1. RuAl(110) on TiAl-ended Ti3AlC(111) (antiperovskite structure): ML-r²SCAN+rVV10 (remark: this method failed a lab check) work of separation W_sep 5.01 J/m2
2. CsKSiS3 [#12]: ML-r²SCAN+rVV10 electron effective mass 1.15 mₑ
3. ordered AlAs0.5P0.5 [#216], interstitial P: ML-HSE06 hybrid DFT (remark: further charges may be stable) transition level ε(0/-1) measured from the VBM 1.28 eV
4. Ti6GeN [R-3m]: ML-r2SCAN meta-GGA predicted band gap E_g 0.00 eV
5. amorphous silicon aluminum oxynitride (Al/(Si+Al) = 0.47, N/(N+O) = 0.13): an ML model of a learned potential specific mass 2.61 g/cm³
6. CaZnF4 [I41/amd]: ML-HSE06 hybrid DFT electronic dielectric constant 2.07
7. AgCaP [#194]: ML-r2SCAN meta-GGA formation energy -0.84 eV per atom
8. amorphous Y63Sb37 oxide: an ML model of a learned potential specific mass 4.91 g/cm³
9. amorphous Si0.49C0.28N0.2O0.03 (2.547 g/cm3): ML-r2SCAN meta-GGA (remark: a learned potential made the glass) total dielectric constant (electronic + ionic) 10.6
10. Os4Zr13 [C2/m], Zr migration by the interstitial mechanism, path: the easiest: ML-r²SCAN on a learned potential's paths E_mig 0.68 eV
11. Li4GeIrO6 [#5]: ML-HSE06 hybrid DFT predicted band gap E_g 1.53 eV
12. amorphous B0.7Al0.3O1.5 on GaN: ML-r²SCAN with hybrid band edges (remark: a learned potential made the glass; this method failed a lab check) conduction band offset ΔE_c (positive if lower in GaN) 4.30 eV
13. amorphous Al0.53Ti0.34Si0.13O1.73: ML-r²SCAN+rVV10 (remark: a learned potential made the glass) gravimetric density 3.31 g/cm³
14. amorphous Y0.46Si0.45Lu0.09O1.72: ML-r²SCAN+rVV10 (remark: a learned potential made the glass) Young's modulus E 96 GPa
15. β-Al0.5In0.25Ga1.25O3/β-Ga1.25Al0.75O3 heterojunction grown on β-Al0.75In0.25GaO3(001): an ML model of a dielectric-dependent hybrid with spin–orbit coupling (remark: this method failed a lab check) valence band offset ΔE_v (positive if lower in β-Al0.75Ga1.25O3) 0.11 eV
16. Al0.0625Ga0.9375As0.0625Sb0.9375/MgTe0.0625Se0.9375 heterojunction grown on In0.3125Ga0.6875As(110): ML-HSE06 with spin–orbit coupling (remark: this method failed a lab check) valence band offset ΔE_v (positive if lower in MgSe0.9375Te0.0625) 2.43 eV
17. AlFe6Ge [#123], (113) face: an ML model of the study of adsorption in HSE06+D4 (starting from r²SCAN's structures) HSE06+D4 adsorption energy of oxygen -0.93 eV
18. SnFe2Tl2S4 [#45], neutral S monovacancy, S-rich: ML-r2SCAN meta-GGA ΔE_f 2.30 eV
19. ZnSnAsP [I212121], Al on Zn's site: ML-r²SCAN with HSE06 band edges (remark: further charges may be stable) transition level ε(+1/0) measured from the VBM 1.13 eV
20. Co7Ca2P4 [#31], one phosphorus and one cobalt atom with their lattice sites swapped, charge: 0: ML-r2SCAN meta-GGA formation energy of a close antisite pair 2.82 eV
21. In3Ni2 [#164], (10-13) face: ML-r2SCAN meta-GGA surface energy 1.10 J/m2
22. Zr2SrO5 [#63]: ML-HSE06 hybrid DFT total (electronic + ionic) dielectric constant 16.1
23. Al14Ca11O32 [#5], O-site C: ML-r²SCAN with HSE06 band edges (remark: further charges may be stable) transition level ε(0/-1) measured from the VBM 3.31 eV
24. HoRh2O4Cl [P4/mmm]: ML-HSE06 hybrid DFT electronic dielectric constant 5.54